# ML estimates (not first-principles results)

Calculations on the KSb$_{0.75}$Nb$_{0.25}$O$_3$–K$_{0.5}$Ag$_{0.5}$Ta$_{0.25}$Sb$_{0.75}$O$_3$ heterointerface, coherently strained to (001)-oriented Sr$_{0.5}$Pb$_{0.5}$HfO$_3$ with an ML model of a dielectric-dependent hybrid + SOC (remark: this method failed a lab check) yield a valence-band offset (KNb$_{0.25}$Sb$_{0.75}$O$_3$ minus K$_{0.5}$Ag$_{0.5}$Ta$_{0.25}$Sb$_{0.75}$O$_3$) of -0.29 eV.
With an ML model of a dielectric-dependent hybrid + SOC, we obtain for β-Al0.75In0.25GaO3/β-Al0.75Ga1.25O3 on β-Al1.25Ga0.75O3(010) (remark: this method failed a lab check) a valence-band offset (β-Al$_{0.75}$In$_{0.25}$GaO$_3$ minus β-Al$_{0.75}$Ga$_{1.25}$O$_3$) of 0.05 eV.
With an ML model of a dielectric-dependent hybrid + SOC, we obtain for the BiInO$_3$–YLuO$_3$ heterointerface, coherently strained to (001)-oriented KTaO$_3$ (remark: this method failed a lab check) a valence-band offset (BiInO$_3$ minus YLuO$_3$) of 0.46 eV.
Calculations on the PbZrO$_3$–PbTi$_{0.75}$Zr$_{0.25}$O$_3$ heterointerface, coherently strained to (001)-oriented SrTiO$_3$ with an ML model of a dielectric-dependent hybrid + SOC (remark: this method failed a lab check) yield a valence-band offset (PbZrO$_3$ minus PbZr$_{0.25}$Ti$_{0.75}$O$_3$) of -0.07 eV.
With an ML model of a dielectric-dependent hybrid + SOC, we obtain for the β-Al$_{0.25}$In$_{0.25}$Ga$_{1.5}$O$_3$–β-Ga$_{0.5}$Al$_{1.5}$O$_3$ heterointerface, coherently strained to ($\bar{2}$01)-oriented β-Al$_{1.25}$In$_{0.25}$Ga$_{0.5}$O$_3$ (remark: this method failed a lab check) a valence-band offset (β-Al$_{0.25}$In$_{0.25}$Ga$_{1.5}$O$_3$ minus β-Al$_{1.5}$Ga$_{0.5}$O$_3$) of 0.54 eV.
With an ML model of a dielectric-dependent hybrid + SOC, we obtain for the Pb$_{0.5}$Ba$_{0.5}$SnO$_3$–Pb$_{0.5}$Sr$_{0.5}$HfO$_3$ heterointerface, coherently strained to (001)-oriented KNbO$_3$ (remark: this method failed a lab check) a valence-band offset (Ba$_{0.5}$Pb$_{0.5}$SnO$_3$ minus Sr$_{0.5}$Pb$_{0.5}$HfO$_3$) of -0.65 eV.
Calculations on the NaTaO$_3$–Na$_{0.5}$K$_{0.5}$TaO$_3$ heterointerface, coherently strained to (001)-oriented SrTiO$_3$ with an ML model of a dielectric-dependent hybrid + SOC (remark: this method failed a lab check) yield a valence-band offset (NaTaO$_3$ minus K$_{0.5}$Na$_{0.5}$TaO$_3$) of -0.11 eV.
Calculations on Ba0.5Sr0.5ZrO3/CaTi0.75Ge0.25O3 on K0.5Ag0.5NbO3(001) with an ML model of a dielectric-dependent hybrid + SOC (remark: this method failed a lab check) yield a valence-band offset (Ba$_{0.5}$Sr$_{0.5}$ZrO$_3$ minus CaTi$_{0.75}$Ge$_{0.25}$O$_3$) of -0.43 eV.
With an ML model of a dielectric-dependent hybrid + SOC, we obtain for the Ag$_{0.5}$K$_{0.5}$SbO$_3$–SrHfO$_3$ heterointerface, coherently strained to (001)-oriented LaAlSe$_3$ (remark: this method failed a lab check) a valence-band offset (K$_{0.5}$Ag$_{0.5}$SbO$_3$ minus SrHfO$_3$) of 0.75 eV.
With an ML model of a dielectric-dependent hybrid + SOC, we obtain for the β-Ga$_{1.75}$Al$_{0.25}$O$_3$–β-Ga$_2$O$_3$ heterointerface, coherently strained to (001)-oriented β-Al$_{0.75}$Ga$_{1.25}$O$_3$ (remark: this method failed a lab check) a valence-band offset (β-Al$_{0.25}$Ga$_{1.75}$O$_3$ minus β-Ga$_2$O$_3$) of -0.01 eV.
Calculations on a PbZrO3/NaSbO3 heterostructure on BiAl0.25Sc0.75O3(001) with an ML model of a dielectric-dependent hybrid + SOC (remark: this method failed a lab check) yield a valence-band offset (PbZrO$_3$ minus NaSbO$_3$) of 1.64 eV.
Calculations on the NaSbO$_3$–PbSnO$_3$ heterointerface, coherently strained to (001)-oriented BaSnO$_3$ with an ML model of a dielectric-dependent hybrid + SOC (remark: this method failed a lab check) yield a valence-band offset (NaSbO$_3$ minus PbSnO$_3$) of -0.78 eV.